Learned estimates of DFT results for known or invented materials (not first-principles results)

1. amorphous Si59Al24La17 oxide: ML-HSE06 (remark: a learned potential made the glass) estimated Eg including tail states 5.68 eV